Values estimated by a neural network for possibly hypothetical materials (not calculations).

With ML-r2SCAN, we obtain for rhombohedral Ra₇Th(BO₃)₆ [R3̄, #148] (temperature: 300) a Tr(κ_L)/3 of the isotopically pure material at room temperature (BTE, r2SCAN functional) of 0.7 W m⁻¹ K⁻¹. Calculations on Al0.625Ga0.375As0.6875P0.3125/Al0.0625Ga0.9375As on GaAs0.5P0.5(001) with ML-HSE06+SOC (remark: this method failed a lab check) yield an electron barrier from Al₀.₆₂₅Ga₀.₃₇₅As₀.₆₈₇₅P₀.₃₁₂₅ into Al₀.₀₆₂₅Ga₀.₉₃₇₅As of 0.1 eV.